* MnFeF6 (C2/c), (110) surface, from the bulk band edges: ML-r2SCAN+U+rVV10 E_vac − E_VBM 8.94 eV
* AgCd2AlO4 (I-4), (100) surface, from the bulk band edges: ML-DFT-r2SCAN E_vac − E_VBM 5.92 eV
* WP4O13 (P-1), (110) surface, from the bulk band edges: ML-r2SCAN+rVV10 E_vac − E_VBM 9.58 eV
* Ca2As2O7 (P-1), (001) surface, from the bulk band edges: ML-DFT-r2SCAN E_vac − E_VBM 7.60 eV